Estimates for ideal, clean interfaces

ML-predicted r2SCAN+rVV10 run on Be(0001) on CdF2(111) (fluorite structure) (remark: this method failed a lab check: a work of adhesion's change between two substrates) finished: separation work = 0.8 J/m^2
ML-predicted r2SCAN+rVV10 run on Cmcm BaPd(010) on Cmcm HfSi2(010) finished: ideal work of separation (W_sep) = 1.6 J/m^2
ML-predicted r2SCAN+rVV10 run on α-V2C(110) on a tetragonal ZrO2(001) substrate (remark: this method failed a lab check: work of separation) finished: ideal work of separation (W_sep) = 2.72 J/m^2
ML-predicted r2SCAN+rVV10 run on cubic HfB12(110) on a hexagonal ScB2(11-20) substrate finished: ideal work of separation (W_sep) = 4.66 J/m^2
ML-predicted r2SCAN+rVV10 run on Hf(0001) on MgO(001) (rock salt structure) (remark: this method failed a lab check: a work of adhesion's change between two substrates) finished: separation work = 1.18 J/m^2
ML-predicted r2SCAN+rVV10 run on cubic Ca(100) on an orthorhombic ThS2(100) substrate (remark: this method failed a lab check: work of separation) finished: ideal work of separation (W_sep) = 1.69 J/m^2
ML-predicted r2SCAN+rVV10 run on CrB-type NiB(110) on a bcc Ra(110) substrate finished: ideal work of separation (W_sep) = 2.11 J/m^2
ML-predicted r2SCAN+rVV10 run on orthorhombic PtSi(100) on an α-GaGeTe(0001) substrate (remark: this method failed a lab check: work of separation) finished: ideal work of separation (W_sep) = 0.42 J/m^2
ML-predicted r2SCAN+rVV10 run on cubic LuPd(110) on a 4H-CdBr2(0001) [4H polytype] substrate (remark: this method failed a lab check: work of separation) finished: ideal work of separation (W_sep) = 0.59 J/m^2
ML-predicted r2SCAN+rVV10 run on bcc Ta(110) on a FeB-type ZrGe(001) substrate finished: ideal work of separation (W_sep) = 3.64 J/m^2
ML-predicted r2SCAN+rVV10 run on orthorhombic W2C(010) on a hexagonal NiSb(10-10) substrate finished: ideal work of separation (W_sep) = 2.47 J/m^2
ML-predicted r2SCAN+rVV10 run on I4/mmm Y2BiO2(103) on I4/mmm Gd2BiO2(101) finished: ideal work of separation (W_sep) = 1.25 J/m^2